Machine-learning estimates, not calculations

1. β-Si3N4, nearest-neighbour configuration of a single Zn atom replacing Si and substitutional P on the Si site: ML-HSE06 binding energy for P_Si(-3) + Zn_Si(-2) → P_Si–Zn_Si(-5) -2.04 eV
2. bixbyite In2O3, complex of Ga substituting for In and the O vacancy: surrogate HSE06 complex binding energy with E_F at mid-gap 0.49 eV
3. germanium, Cl_i-F_i complex: ML-predicted HSE06 binding energy in the neutral charge state 1.44 eV
4. wurtzite ZnO, Ge at a site normally held by Zn in the first coordination shell of interstitial Co: ML-HSE06 neutral-state association energy 0.29 eV